Surrogate-model predictions

Crystal; Functional; Remark; Work of separation [J/m²]
P21/m HfSe3(10-1) on F-43m ZnTe(110); surrogate r2SCAN+rVV10; -; 0.25
P63/mmc Ru(10-10) on P6/mmm NbAu2(11-20); surrogate r2SCAN+rVV10; -; 4.85
Co2MnSn (100)/FeAl3Si2 (001) interface; surrogate r2SCAN+rVV10; -; 4.57
Ta (110)/Zr-terminated SrZrO3 (010) interface; surrogate r2SCAN+rVV10; this method failed a lab check: a work of adhesion's change between two substrates; 1.98
P6/mmm TaB2(0001) on Pm-3m PrHg(100); surrogate r2SCAN+rVV10; -; 3.71
Fm-3m NiSi2(110) on F-43m BAs(110); surrogate r2SCAN+rVV10; this method failed a lab check: work of separation; 1.88
Zr5Al3C (0001)/PdGe (101) interface; surrogate r2SCAN+rVV10; -; 3.15
Zr (0001)/Ti4O5 (001) interface; surrogate r2SCAN+rVV10; -; 3.07
I-43d Y2C3(100) on Fm-3m Ir(100); surrogate r2SCAN+rVV10; -; 3.63
CuScS2 (11-20)/cubic SrZrO3 (110) interface; surrogate r2SCAN+rVV10; -; 1.24
NbP (001)/Pt2Ge3 (001) interface; surrogate r2SCAN+rVV10; -; 3.57
CaTi2O4 (001)/OsAl2 (001) interface; surrogate r2SCAN+rVV10; this method failed a lab check: work of separation; 2.1
Fd-3m LaRh2(111) on P63/mmc MoS2(0001); surrogate r2SCAN+rVV10; this method failed a lab check: work of separation; 1.51
NiMnSb (110)/Pd (111) interface; surrogate r2SCAN+rVV10; -; 3.58
MgAl2Se4 (0001)/Zn2V2O7 (110) interface; surrogate r2SCAN+rVV10; -; 0.27
YSe (100)/KBr (100) interface; surrogate r2SCAN+rVV10; this method failed a lab check: work of separation; 0.27
ScPdSb (110)/Na3PaF8 (110) interface; surrogate r2SCAN+rVV10; -; 0.97
ScSe (100)/HfSe3 (001) interface; surrogate r2SCAN+rVV10; this method failed a lab check: work of separation; 1.22
P42/mnm MgF2(110) on F-43m ZrCoBi(110); surrogate r2SCAN+rVV10; -; 0.53
I-42d SiO2(101) on R-3 ZnPdF6(0001); surrogate r2SCAN+rVV10; -; 1.54
Fdd2 Sr3P4(110) on Pnma SrHfO3(010); surrogate r2SCAN+rVV10; -; 1.24
LaRh (010)/TiAl3 (001) interface; surrogate r2SCAN+rVV10; -; 2.36
Ce (111)/VC (001) interface; surrogate r2SCAN+rVV10; this method has passed no lab check, and failed one on pairs that react; 2.94
NbAs (001)/Cd2GeAs4 (001) interface; surrogate r2SCAN+rVV10; this method failed a lab check: work of separation; 2.52